Crystal & Symmetry & Functional & Remark & Predicted absorption onset energy minus bandgap [eV] \\
\hline
C$_{12}$H$_{15}$F$_2$GaN$_4$O & P-1, no. 2 & ML-r2SCAN+rVV10 shifted to the HSE06 gap & - & 0.05 \\
InAl2N3 & P63mc & ML-r2SCAN shifted to the HSE06 gap & - & 0.06 \\
copper arsenate (Cu$_3$(AsO$_4$)$_2$) & P4$_2$/nmc, no. 137 & ML-r2SCAN shifted to the HSE06 gap & - & 0.10 \\
Dy4 O15 Pb4 Sr1 & P-1, no. 2 & ML-r2SCAN shifted to the HSE06 gap & 4f levels left out & 0.34 \\
Be1 Bi1 Br1 O2 & P2$_1$/m, no. 11 & ML-r2SCAN+rVV10 shifted to the HSE06 gap & - & 0.35 \\
Ce1 F9 Pa1 & P-42m, no. 111 & ML-r2SCAN shifted to the HSE06 gap & - & 0.11 \\
Cl4 Cs2 Se1 Te2 & P2$_1$, no. 4 & ML-r2SCAN+rVV10 shifted to the HSE06 gap & - & 0.12 \\
Pt1 Se1 Sn1 & P2$_1$3, no. 198 & ML-r2SCAN shifted to the HSE06 gap & - & 0.36 \\